Machine-learning estimates for possibly hypothetical materials (not calculations)

| compound | functional | remark | estimated optical gap E_opt from Tauc extrapolation [eV] |
|---|---|---|---|
| non-crystalline Ni36Ge30Se34 (at.%) | ML-r2SCAN with HSE06's shift | a learned potential made the glass; this method failed a lab check | 1.65 |